Rough figures, taken from calculations and perturbed at random

Within approximate hybrid DFT (HSE06), an indium dopant on a hafnium site in ferroelectric orthorhombic HfO2 is found to have a transition level above valence band (0/-1) of 0.44 eV. A complex of a strontium dopant on a hafnium site and a silicon dopant on a hafnium site in monoclinic HfO4Zr (Pc, No. 7) (an ordered alloy) was studied in approximate hybrid DFT (HSE06) (remark: the host may rearrange around Si_Hf–Sr_Hf(0)), where its transition level above valence band (0/-2) equals 1.68 eV. A complex of a scandium dopant on a magnesium site and a boron dopant on a magnesium site in MgO was studied in approximate hybrid DFT (HSE06), where its binding energy (positive if they attract) (B_Mg(+1) + Sc_Mg(+1) → B_Mg–Sc_Mg(+2)) equals 0.28 eV. A complex of a potassium interstitial and a carbon dopant on a silicon site in alpha-quartz O2Si (P3_221, No. 154) was studied in approximate hybrid DFT (HSE06) (remark: the host may rearrange around C_Si–K_i(-1); the host may rearrange around K_i(-1)), where its binding energy (positive if they attract) (C_Si(0) + K_i(-1) → C_Si–K_i(-1)) equals 2.03 eV. Ca on Al's site next to Ge on Al's site in wurtzite AlN (P63mc) was studied in approximate hybrid DFT (HSE06), where its binding energy (positive if they attract) (between neutral defects) equals 5.08 eV. Silicon hopping between interstitial positions in hexagonal La2O3 (charge state +4) was studied in approximate hybrid DFT (HSE06) (remark: The lowest form's or the saddle's largest moves, in the smaller cell and then in HSE06, add up to over 0.8 Å, so HSE06's value is less sure), where its migration barrier (within the (0 0 1) plane) equals 2.46 eV. Within approximate hybrid DFT (HSE06), a complex of a scandium dopant on a gallium site and a beryllium dopant on a gallium site in GaN is found to have a binding energy (positive if they attract) (Be_Ga(-1) + Sc_Ga(0) → Be_Ga–Sc_Ga(-1)) of -0.47 eV. Within approximate hybrid DFT (HSE06), a complex of a sulfur substitutional and a gold substitutional in Si is found to have a binding energy (positive if they attract) (Au_Si(0) + S_Si(+1) → Au_Si–S_Si(+1)) of 1.81 eV. A complex of a nitrogen dopant on an oxygen site and a gallium dopant on an aluminum site in α-Al2O3 was studied in approximate hybrid DFT (HSE06) (remark: Ga_Al–N_O(+4) may not be converged; N_O(+4) may not be converged), where its binding energy (positive if they attract) (Ga_Al(0) + N_O(+4) → Ga_Al–N_O(+4)) equals 0.51 eV. Within approximate hybrid DFT (HSE06), helium hopping between interstitial positions in tetragonal OSn (charge state 0) is found to have a migration barrier (within the (0 0 1) plane) of 0.65 eV. Within approximate hybrid DFT (HSE06), C on O's site next to Si on Zr's site in monoclinic ZrO2 (P21/c) is found to have a binding energy (positive if they attract) (C_O(+3) + Si_Zr(0) → C_O–Si_Zr(+3)) of 2.6 eV. Be on Si's site next to Ge on Si's site in 4H-SiC (P63mc) was studied in approximate hybrid DFT (HSE06), where its transition level above valence band (0/-1) equals 0.42 eV.